These notes report only estimates from a machine-learned model of what the named methods would give, not calculations or measurements. Some random noise has been added.

The entry for polar orthorhombic HfO2 with Se on the O sublattice sitting right next to the Se-on-O substitution records the ML-HSE06 pair binding energy (neutral charge states, negative if unbound) as -0.05 eV.
We consider Mn at a site normally held by Mg and a single H atom replacing O in adjacent positions in the MgO lattice, for which the ML-HSE06 neutral complex binding energy is about 4.72 eV.
When the first-neighbour pair formed by Mo on the Ga sublattice and Na occupying one Ga site in GaAs is treated with ML-HSE06, the defect binding energy (pair and separate parts all uncharged, positive means bound) is about 1.2 eV.
Going by ML-HSE06, the defect-defect binding energy for a vacancy left by a missing Zr atom directly beside the Ca_Hf substitutional defect in Hf0.5Zr0.5O2 in hafnia's polar orthorhombic form, with Hf and Zr in alternate (001) planes (remark: all defects neutral) should be -0.17 eV.
